Crystal & Symmetry & Case & Theory & Remark & Result \\
\hline
trigonal NaRhS₂ & P3̄m1, #164 & (0001) facet & ML-r2SCAN & - & ionization energy 1.85 eV \\
rhombohedral YBiThTe₂ & R3m, #160 & (112̄3) facet & ML-r²SCAN+rVV10 & - & E_surf 0.58 J/m^2 \\
amorphous SiO₂-BaO (molar ratio 96:4) & - & - & ML-r²SCAN+rVV10 & a learned potential made the glass & modulus of elasticity in tension 65 GPa \\
monoclinic Zr₅Sc₃Co₂Bi₄ & Cm, #8 & - & ML-r2SCAN & - & predicted band gap 0.00 eV \\
monoclinic HfZrCo₂Sb₂ & Pm, #6 & - & ML-r²SCAN and r²SCAN+rVV10 & - & static dielectric constant ε0 24.9 \\
amorphous As₄₁Ge₄₁Te₁₈ & - & - & ML-r²SCAN+rVV10 & a learned potential made the glass & ΔE_form 0.10 eV/atom \\
monoclinic Ca₄Gd₅Zn₆In₅ & Pm, #6 & - & ML-revTPSS & - & predicted band gap 0.00 eV \\
orthorhombic VNi₂MoPt₂Rh₂ & Cmcm, #63 & - & ML-r2SCAN & - & predicted band gap 0.00 eV \\
tetragonal BeSiAs₂ & I4̄2d, #122 & C incorporated on the As sublattice (CAs) & ML-HSE06 & further charges may be stable & (−/0) level relative to the valence band maximum 0.05 eV \\
Bi₂Se₃ (2L) & - & - & ML-r²SCAN+rVV10 & this method failed a lab check & work of separation W_sep 0.287 J/m^2 \\
tetragonal Y₅Ge₄ & P4₁2₁2, #92 & (001) facet & ML-r2SCAN & - & E_surf 1.22 J/m^2 \\
B4C & Cm & Be on B's site & an ML model of the study of a defect (r²SCAN, against HSE06's band edges) & further charges may be stable & defect formation energy at mid-gap under the most favorable growth conditions 0.46 eV \\
triclinic C₁₃H₃₂Br₂N₂O₂ & P1, #1 & (1̄11) facet & ML-r²SCAN+rVV10 & - & E_surf 0.13 J/m^2 \\
Y0.5Bi0.5ScO3/BaSnO3 on PrScO3(001) & - & - & an ML model of a dielectric-dependent hybrid+SOC & this method failed a lab check & conduction-band offset (second layer minus the first layer) -2.19 eV \\
monoclinic Ca₃Ti₃Zn₂Si₂O₁₅ & C2/c, #15 & - & ML-r2SCAN & - & effective mass of a hole (m*h) 4.5 m₀ \\
SrY₂O₄(100) deposited on rhombohedral InSe(0001) & - & - & ML-r²SCAN+rVV10 & this method failed a lab check & W_sep 0.30 J/m^2 \\
Si(111) contacted by YB₁₂, with S segregation & - & - & ML-r2SCAN & - & interface energy 1.07 J/m^2 \\
La5CrSi8O25 & Fd-3m & carriers: holes & ML-HSE06 with spin-orbit coupling where it matters, averaged at 300 K & - & average effective mass of holes with the HSE06 hybrid functional 7.2 m₀ \\
amorphous B54Al27Si19 oxide & - & - & ML-r2SCAN & a learned potential made the glass & static dielectric constant ε0 4.37 \\
NaCa2ScO4 & I4/mmm & (310) surface, from the bulk band edges & ML-HSE06 & - & ionization energy 5.09 eV \\
Pd(001) on MgO(001) & - & - & ML-r²SCAN+rVV10 & this method failed a lab check & W_sep 1.07 J/m^2 \\
Ge(001) contacted by ErSi & - & - & ML-r²SCAN with HSE06 band edges & this method failed a lab check; 4f levels left out & Schottky barrier height for electrons 0.37 eV \\
Y2Ir2Cu & Immm & (011) surface & ML-r2SCAN & - & work function φ 3.63 eV \\
BaTiO₃/LaLu₀.₅Sc₀.₅O₃ heterojunction, strained to SrTiO₃ (001) & - & - & an ML model of a dielectric-dependent hybrid+SOC & this method failed a lab check & valence-band offset (first layer minus the second layer) -0.16 eV \\
cubic Cs₂Sn₂Se₃ & P2₁3, #198 & - & ML-r2SCAN & without LO-TO splitting & highest Γ-point phonon frequency 219 cm^-1 \\
tetragonal NiS₂Sb₃ & P4/mmm, #123 & - & ML-r2SCAN & - & ωp 4.79 eV \\
W₃Al gate electrode on amorphous HfSiO₄ & - & - & ML-r2SCAN & a learned potential made the glass; this method failed a lab check & effective workfunction Φ_eff 4.11 eV \\
amorphous Si44Ge29Ti27 oxide & - & - & ML-r2SCAN & a learned potential made the glass & static dielectric constant ε0 6.54 \\
P-62m Pd2Si(11-21) on Pnma CaZrO3(010) & - & - & ML-r²SCAN+rVV10 & this method failed a lab check & W_sep 1.40 J/m^2 \\
trigonal SrPb₂O₆ & P3̄1m, #162 & Na incorporated on the Sr sublattice (NaSr) & ML-DD-RSH-CAM & further charges may be stable & (−/0) level relative to the valence band maximum 1.97 eV \\
hexagonal Rb₂S₂ & P6₃/mmc, #194 & (101̄0) facet & ML-r²SCAN+rVV10 & - & ionization energy 2.85 eV \\
trigonal NbOsGe & P3, #143 & (0001) facet & ML-r2SCAN & - & E_surf 2.06 J/m^2 \\